Estimates for ideal, clean interfaces

We ran ML-estimated r²SCAN+rVV10 on a CoSn$_2$(110) [I4/mcm]/NaInSe$_2$(01$\bar{1}$2) [R$\bar{3}$m] stack (remark: this method failed a lab check: work of separation) and found that its separation work is 0.6 J/m2.
When a Pd$_3$Sn(110) [Pm$\bar{3}$m]/SrPd$_2$(100) [Fd$\bar{3}$m] stack is calculated with ML-estimated r²SCAN+rVV10, the separation work is 2.6 J/m2.